Estimates, from a fitted model

For each compound: ML-estimated ion-clamped dielectric constant; ML-estimated shear modulus G [GPa]
Hf0.91Y0.09O1.9, 4.4 95
CaTbGaO4, 3.5 53
Mg3Sb1.39Bi0.61, 13 14.9
SiCr4Te8, 14 20.9
YbInOF4, 2.5 43.3
Cd0.81Hg0.19Te, 8 14.5
cadmium tellurate, 3.8 43.8
Sr2Mg2Fe12O22, 4.8 57